Estimated by a model fitted to DFT

Q: What does ML-HSE06 give for a N interstitial defect paired with a Li interstitial defect (Nᵢ–Liᵢ) in monoclinic HfO₂?
A: The complex binding energy ((Liᵢ–Nᵢ)′′ from Liᵢ• + Nᵢ′′′, positive if bound) is 1.29 eV.

Q: What does ML-HSE06 give for a Ni interstitial defect paired with a F-for-O substitution (Niᵢ–F(O)) in monoclinic ZrO₂ (P2₁/c)?
A: The complex binding energy ((F(O)–Niᵢ)× from F(O)• + Niᵢ′, positive if bound) is 0.47 eV.

Q: What does ML-HSE06 give for the Ga self-interstitial paired with a Cl-for-N substitution (Gaᵢ–Cl(N)) in hexagonal GaN?
A: The complex binding energy ((Cl(N)–Gaᵢ)••••• from Cl(N)•• + Gaᵢ•••, positive if bound) is -2.38 eV.

Q: What does ML-estimated HSE06 give for an O interstitial defect paired with a Ti-for-C substitution (Oᵢ–Ti(C)) in 4H-SiC (P6₃mc)?
A: The complex binding energy ((Ti(C)–Oᵢ)× from Ti(C)× + Oᵢ×, positive if bound) is 1.11 eV.

Q: What does surrogate HSE06 give for a Li interstitial defect paired with substitutional Bi (Liᵢ–Bi(Si)) in diamond cubic Si (Fd3̄m) (remark: shallow levels aren't counted)?
A: The charge-state transition level (2+/+) referenced to the VBM is 0.78 eV.

Q: What does estimated HSE06 give for a Si-for-O substitution paired with a Nb-for-Al substitution (Si(O)–Nb(Al)) in corundum (Al₂O₃)?
A: The complex binding energy (Fermi energy at mid-gap, positive if bound) is 2.56 eV.